Estimates, from a fitted model

For each compound: ML-estimated melting temperature [K]; ML-estimated modulus of elasticity [gigapascals]; ML-estimated atomic volume [Å³]; ML-estimated formation enthalpy [eV atom⁻¹]
Heusler InPd2Ti = 1666 103 16.29 -0.57
FSn = 615 36.6 19.62 -1.65
CuTi1.8Fe0.2S4 = 1391 91 17.80 -1.19
Ba3BrGeNO6 = 1447 55 19.13 -2.31
Dy3SbS3 (C2/m) = 2066 86 25.4 -1.99
Ag2BeH7Li3 = 727 60 9.56 -0.16
CoO4 = 396 36.2 13.66 -0.48
ScAl3O6 = 2181 309 9.58 -3.58
Cs2KBiBr6 = 912 18.4 39.8 -1.53
K2CuGe5O12 = 1311 73 14.18 -1.90
SeTl3 = 732 26.0 29.1 -0.25
BrI3KNa3 = 876 20.1 35.1 -1.62
Cs8N2S = 666 12.8 41.9 -0.44
AlC4N4Rb = 470 15.3 20.9 -0.16
K4CdAg3As3 = 953 35.7 28.0 -0.40
F14LiLuSb2 = 739 42.7 13.98 -2.92
Cd2Ce = 1211 60 25.9 -0.35
LaO3Tb = 2519 172 15.37 -3.81
K3Ho2I9 = 911 16.9 42.5 -1.63
KSrH6N3 = 670 37.2 12.11 -0.49
MnNbPt = 1908 235 15.50 -0.49
EuLa4O21Pt4Y4 = 2108 149 13.91 -2.82
Pd3Pt = 1814 156 14.79 -0.03
Er26In9Mn8 = 1368 89 25.7 -0.37
Li2S4SiZn = 1265 57 19.34 -1.22
CuIIn2Te3 = 999 36.4 33.3 -0.40
Ge5K2MgO12 = 1389 107 13.40 -2.16
Ba2Zn7 = 934 60 22.5 -0.22
Nb2.86Al1.14 = 2012 138 17.35 -0.21
I9Sb2Tl3 = 641 19.3 40.9 -0.45
Sr2Tl = 1058 25.5 39.3 -0.39
Al1.94Sn0.06Ru = 1926 250 14.08 -0.66